# Output of a DFT surrogate for materials that may not exist (not calculations)

With ML-DFT-PBEsol, we obtain for C5N3Ni9Ti4 (Fmmm) a modulus of rigidity (G) of 109 GPa.
With ML-r²SCAN+rVV10 with HSE06 band edges, we obtain for the I4/mmm TiAl3(101)/Fdd2 Ba3P4(010) contact (remark: this method failed a lab check) a ΦBn of 0.4 eV.
Calculations on Cu4O4Zr (R-3m) with ML-DFT (r2SCAN) yield a modulus of rigidity (G) of 21 GPa.
With ML-r²SCAN+rVV10, without spin-orbit coupling, averaged at 300 K, over all directions, we obtain for Ge2Na2S5 (I-42m) a mean hole effective mass mh* of 1.9 mₑ.
Calculations on HgIn4Te9Zn2 (C2) with ML-r²SCAN+rVV10 yield an estimated band gap of 1.0 eV.
Calculations on Ga4Ge7K4Pb12 (P-43n) (temperature: 300) with ML-DFT (r2SCAN) yield a direction-averaged phonon thermal conductivity of the isotopically pure crystal at room temperature from the Boltzmann transport equation with r2SCAN of 0.7 W/mK.
Calculations on KTe2Zr6 (I4/mmm) with ML-r²SCAN+rVV10 yield a modulus of rigidity (G) of 32 GPa.
Calculations on ordered ZnTe0.25S0.75 (Pmn21) with ML-HSEsol yield a total (electronic + ionic) dielectric constant of 9.